Estimates, from a fitted model

# ML-estimated band gap [eV]; ML-estimated Debye temperature Θ_D [kelvin]; ML-estimated volume per atom [Å³]
NaSmO2 5.4 410 14.69
KSb3Bi2S11 1.5 200 25.1
C4H7Se3Br3 2.8 160 16.60
Sr8Al10B12O41 5.9 450 13.03
In0.23Sb0.16Al0.77As0.84 1.7 320 24.7
K0.4Na1.6ReH9 5.4 310 10.46
LiAl0.2Ga0.8O2 5.7 570 10.73
Te2Os0.96Fe0.04 0.28 300 21.9
GeKNdO4 5.3 380 15.15
CuAl4.8In0.2S8 2.7 420 18.25
Ba0.9Mg0.1Te 2.9 170 40.4
Na4Hf3Se14 1.8 190 24.9
CaMg2N1.5Br0.5 3.0 520 15.75
GeAlB0.98Fe0.02O4 4.0 560 10.97
Li0.75Ag0.25AlTe2 2.5 200 28.6
SrAsGaO4 4.2 330 15.86